Estimated by a model fitted to DFT

## Fm-3m Pd(100) on I41/amd Mo2N(100)
estimated r2SCAN+rVV10 results
separation work: 3.77 J m-2

## YCo5 (11-21)/Cu2CdSnTe4 (001) interface
estimated r2SCAN+rVV10 results
remark: this method failed a lab check: work of separation
separation work: 2.18 J m-2

## YPt3 (100)/PdCu3 (100) interface
estimated r2SCAN+rVV10 results
separation work: 3.98 J m-2

## TiAl (101)/trigonal GeO2 (10-10) interface
estimated r2SCAN+rVV10 results
remark: this method failed a lab check: work of separation
separation work: 3.55 J m-2